Machine-learning estimates, not calculations

{"compound": "hexagonal Pd₂Si(11-21)/monoclinic Pd₅B₂(100) interface", "method": "ML-estimated r2SCAN+rVV10", "interface separation energy [J/m2]": 3}